Properties predicted by machine learning for real and hypothetical materials (not simulated directly).

rhombohedral Bi2HfBa2 [#155] by ML-DFT (r2SCAN) -> formation energy from the elements -0.7 eV/atom
melt-quenched amorphous 41.3Al2O3–55.1SiO2–3.6Sc2O3 (mol%) by an ML model of a learned potential -> mass density 2.6 g cm⁻³